A fitted model's guesses for materials that may not exist

When amorphous alumina with a Ni3Hf overlayer is calculated with ML-r2SCAN (remark: a learned potential made the glass), the unrelaxed work of adhesion is 2.12 J/m^2.